Estimates for ideal, clean interfaces

* Pt(001)/NaF(001) interface: ML-estimated r2SCAN+rVV10 (remark: this method failed a lab check: a work of adhesion's change between two substrates) ideal work of separation 0.45 J/m²